## Tb₂Cr₂Fe₁₅ (space group R3̄m), (011̄8) slab
ML-PBEsol results
specific surface energy: 2.61 J/m^2